# Properties predicted by machine learning for real and hypothetical materials

YMg₃AsP₂ (P2₁/m, monoclinic) by ML-r2SCAN+rVV10 => shear modulus μ 41.8 GPa